Estimated by a model fitted to DFT

{"formula": "film of Mo₅Ge₃(101) (I4/mcm) on RhF₃(011̄2) (R3̄c)", "xc": "estimated r2SCAN+rVV10", "remark": "this method failed a lab check: work of separation", "work of separation [J/m²]": 2.86}
{"formula": "film of VN(100) (Fm3̄m) on Cu₂ZnSiTe₄(001) (I4̄2m)", "xc": "estimated r2SCAN+rVV10", "remark": "this method failed a lab check: work of separation", "work of separation [J/m²]": 1.02}
{"formula": "film of LaGaO₃(100) (Pnma) on InGaSb₂(100) (P4̄m2) [zincblende (110)]", "xc": "estimated r2SCAN+rVV10", "work of separation [J/m²]": 0.72}
{"formula": "Im-3m Li(100) on Cmc21 Gd3GaO6(110)", "xc": "estimated r2SCAN+rVV10", "remark": "this method failed a lab check: work of separation", "work of separation [J/m²]": 1.24}
{"formula": "Fm-3m DyH2(110) on Pm-3m YPd3(110)", "xc": "estimated r2SCAN+rVV10", "work of separation [J/m²]": 2.56}
{"formula": "film of CuGaS₂(101) (I4̄2d) on NiBr₂(0001) (R3̄m)", "xc": "estimated r2SCAN+rVV10", "work of separation [J/m²]": 0.25}
{"formula": "P4/mmm FePd(101) on P63/mmc Cd(10-10)", "xc": "estimated r2SCAN+rVV10", "work of separation [J/m²]": 2.46}
{"formula": "film of HfH₂(112) (I4/mmm) on Al₂O₃(0001) (R3̄c)", "xc": "estimated r2SCAN+rVV10", "remark": "this method failed a lab check: work of separation", "work of separation [J/m²]": 1.91}
{"formula": "film of YPO₄(110) (I4₁/amd) on Bi₂Te₃(0001) (R3̄m)", "xc": "estimated r2SCAN+rVV10", "work of separation [J/m²]": 0.21}
{"formula": "Pbcn CaNb2O6(010) on R-3c LaAlO3(10-14)", "xc": "estimated r2SCAN+rVV10", "work of separation [J/m²]": 1.64}
{"formula": "film of CrB(111) (Cmcm) on Sc₅Ge₃(101̄0) (P6₃/mcm)", "xc": "estimated r2SCAN+rVV10", "work of separation [J/m²]": 3.54}
{"formula": "film of FePt(001) (P4/mmm) on RbBr(110) (Fm3̄m)", "xc": "estimated r2SCAN+rVV10", "remark": "this method failed a lab check: work of separation", "work of separation [J/m²]": 0.44}
{"formula": "film of Cu(100) (Fm3̄m) on MgV₂O₆(101̄) (C2/m)", "xc": "estimated r2SCAN+rVV10", "remark": "this method failed a lab check: work of separation", "work of separation [J/m²]": 1.07}
{"formula": "film of Hf(101̄1) (P6₃/mmc) on Ni₃S₂(101̄1) (R32)", "xc": "estimated r2SCAN+rVV10", "work of separation [J/m²]": 3.58}
{"formula": "film of NaCl(110) (Fm3̄m) on TiO₂(112) (I4₁/amd)", "xc": "estimated r2SCAN+rVV10", "work of separation [J/m²]": 0.32}
{"formula": "C2/m Ta2Te3(20-1) on Pnna GeAsSe(001)", "xc": "estimated r2SCAN+rVV10", "remark": "this method failed a lab check: work of separation", "work of separation [J/m²]": 0.25}
{"formula": "P-6m2 TaN(10-10) on Pm-3m MgAg(100)", "xc": "estimated r2SCAN+rVV10", "work of separation [J/m²]": 2.16}
{"formula": "film of Co₂Si(101) (Pnma) on GaGeTe(0001) (R3̄m)", "xc": "estimated r2SCAN+rVV10", "remark": "this method failed a lab check: work of separation", "work of separation [J/m²]": 1.17}
{"formula": "film of Ta₂B(001) (I4/mcm) on MgPd(100) (Pm3̄m)", "xc": "estimated r2SCAN+rVV10", "work of separation [J/m²]": 3.94}
{"formula": "Pmmn Ag3Sn(001) on Fm-3m TaN(100)", "xc": "estimated r2SCAN+rVV10", "work of separation [J/m²]": 1.49}
{"formula": "I4/mcm Nb5Ge3(110) on Fm-3m KI(110)", "xc": "estimated r2SCAN+rVV10", "remark": "this method failed a lab check: work of separation", "work of separation [J/m²]": 0.72}
{"formula": "film of LiGa(111) (Fd3̄m) on RbLaO₂(0001) (R3̄m)", "xc": "estimated r2SCAN+rVV10", "remark": "this method failed a lab check: work of separation", "work of separation [J/m²]": 0.27}
{"formula": "film of TaB₂(0001) (P6/mmm) on FeAs₂(001) (Pnnm)", "xc": "estimated r2SCAN+rVV10", "remark": "this method failed a lab check: work of separation", "work of separation [J/m²]": 4.33}
{"formula": "film of HfMo₂(110) (Fd3̄m) on Nb₂GaC(0001) (P6₃/mmc)", "xc": "estimated r2SCAN+rVV10", "work of separation [J/m²]": 4.59}
{"formula": "Al₃Sc(111)/SiC(101̄0) (4H type) stack", "xc": "estimated r2SCAN+rVV10", "remark": "this method failed its lab check", "work of separation [J/m²]": 2.98}
{"formula": "La(001)/Al-ended 211 MAX-type Ta₂AlC(0001) stack", "xc": "estimated r2SCAN+rVV10", "remark": "this method has passed no lab check, and failed one on pairs that react", "work of separation [J/m²]": 2.32}
{"formula": "Pd(001)/Mo-ended CuAl2-type Mo₂B(001) stack", "xc": "estimated r2SCAN+rVV10", "remark": "this method has passed no lab check, and failed one on pairs that react", "work of separation [J/m²]": 5.33}
{"formula": "Pm-3m ScPd3(100) on Fd-3m Si(111)", "xc": "estimated r2SCAN+rVV10", "remark": "this method failed a lab check: work of separation", "work of separation [J/m²]": 3.41}
{"formula": "P63/mmc V2AlC(0001) on Pnma TlAgTe(001)", "xc": "estimated r2SCAN+rVV10", "remark": "this method failed a lab check: work of separation", "work of separation [J/m²]": 2.28}
{"formula": "Fm-3m YSe(100) on R3m NiS(02-21)", "xc": "estimated r2SCAN+rVV10", "work of separation [J/m²]": 2.12}
{"formula": "film of Ir₂Si(010) (Pnma) on LaRh₂(110) (Fd3̄m)", "xc": "estimated r2SCAN+rVV10", "work of separation [J/m²]": 3.94}
{"formula": "film of TaTe₂(201̄) (C2/m) on Hf₃Si₂(110) (P4/mbm)", "xc": "estimated r2SCAN+rVV10", "work of separation [J/m²]": 2.47}